crystal, symmetry, theory, minimum Drude plasma frequency over polarization directions [eV]
CsNa2, "P63/mmc, hexagonal", ML-r2SCAN, 2.46
Sm4Ni3Zn, "Pmm2, orthorhombic", ML-r2SCAN, 2.43
Ru6ZnSi5, "Immm, orthorhombic", ML-r2SCAN, 5.68
Sr4Ga6SnPt, "P-421m, tetragonal", ML-r2SCAN, 1.48
MgRh4PtAs, "P4/mmm, tetragonal", ML-r2SCAN, 4.50
HfCuNb5, P4/mmm, ML-r2SCAN, 4.37
La2GaAs, "P21/c, monoclinic", ML-r2SCAN+rVV10, 1.17
MgGa2Co2, C2/c, ML-r2SCAN, 1.15
YCuPd2, "C2/c, monoclinic", ML-r2SCAN, 3.53
MnCoRh4Ga2, "P4/mmm, tetragonal", ML-r2SCAN, 4.08
Ca4ScIn2Ga6B, "P4/nmm, tetragonal", ML-r2SCAN, 2.15
Sr2Rh3PtBi4, "P-4m2, tetragonal", ML-r2SCAN+rVV10, 2.35